Compound, Symmetry, Method, Remark, Result
CdSe(10-10)/Mg interface, -, ML-DFT (r2SCAN), -, areal energy density of the interface -1.17 J m⁻²
Zn4BeO5, "I-4m2, no. 119", ML-DFT (r2SCAN), -, static ε_r 8.9
Ga2GeS(110) surface, "I-42d, no. 122", ML-r2SCAN+rVV10, -, surface energy per unit area 0.82 J m⁻²
UZnO4, "R-3m, no. 166", ML-hybrid DFT (HSE06), -, estimated bandgap 3.44 eV
ZnIn4Ca, "Pmma, no. 51", ML-DFT (r2SCAN), -, formation energy -0.24 eV atom⁻¹
a-SiO2/a-HfO2 (oxide layer: 75% B + 25% Nb), -, ML-DFT (r2SCAN), a learned potential made the glass; this method failed a lab check; the HfO2 is largely crystalline, Vth change -0.137 V
YGaO3/BiAlO3 on PbTiO3(001), -, an ML model of a dielectric-dependent hybrid + spin-orbit coupling, this method failed a lab check, valence band offset ΔE_v (positive if lower in BiAlO3) -0.72 eV
glassy tantalum hafnium germanium oxynitride (Ta0.53Hf0.34Ge0.13O0.994N0.847), -, ML-r2SCAN+rVV10, a learned potential made the glass, per-atom formation energy -2.25 eV atom⁻¹